Machine-learning estimates, not calculations

Formula; Method; Remark; Work of separation [J m⁻²]
trigonal GeO2 (10-11) on a FeSe2 (010) substrate; surrogate r²SCAN+rVV10; -; 0.74
PbZrO3 (001) on a ThOTe (001) substrate; surrogate r²SCAN+rVV10; -; 0.55
NiSi (111) on a Sb (0001) substrate; surrogate r²SCAN+rVV10; -; 1.44
P63/mmc Hf(10-10) on P6/mmm ThIr5(11-21); surrogate r²SCAN+rVV10; -; 5.42
Co (0001)/GeO2 (0001) (quartz type); surrogate r²SCAN+rVV10; this method failed a lab check: a work of adhesion's change between two substrates; 0.34
BiOBr (001) on a cubic ZnS (110) substrate; surrogate r²SCAN+rVV10; -; 0.19
TiSi (110) on a Cd (0001) substrate; surrogate r²SCAN+rVV10; -; 1.45
NaBr (100) on an AlF3 (11-20) substrate; surrogate r²SCAN+rVV10; -; 0.45
P213 RhSi(110) on P-62m Pt2Ge(10-10); surrogate r²SCAN+rVV10; -; 3.11
TiIr3 (110) on a ScPt3 (100) substrate; surrogate r²SCAN+rVV10; -; 4.87
CuAl2 (101) on a TbHg (110) substrate; surrogate r²SCAN+rVV10; -; 2.18
V3Sn (100) on a NbIr (110) substrate; surrogate r²SCAN+rVV10; -; 4.58
Mo2N (100) on an orthorhombic CsPbBr3 (010) substrate; surrogate r²SCAN+rVV10; this method failed a lab check: work of separation; 0.94
Mo2C (101) on a FeRh (110) substrate; surrogate r²SCAN+rVV10; -; 4.01
Ce (001)/B-terminated aluminium diboride-type ZrB2 (0001); surrogate r²SCAN+rVV10; this method has passed no lab check, and failed one on pairs that react; 5.17
YAg (111) on a FeNi3 (111) substrate; surrogate r²SCAN+rVV10; -; 3.18